Estimates, from a fitted model

For each compound: ML-estimated mean atomic volume [Å³]; ML-estimated shear modulus [GPa]; ML-estimated modulus of compression [gigapascals]; ML-estimated thermal conductivity [W/m·K]
LiLaP2H2CO7 11.6 28 59 2.0
Ba7Br0.4I1.6H12 21 18 27.7 1.6
KDy2Ag3Te5 30 18 37.7 0.62
BiH3O6Sr2 12.4 30 63 1.7
Ba4O9P2 (#176) 16.5 31 70 2.2
Al2H6ILiO6 (#193) 12.0 17 32.2 1.8
Al0.9Ga0.1P0.556Sb0.444 24 39 73 10
AlAu2La 21 22 90 15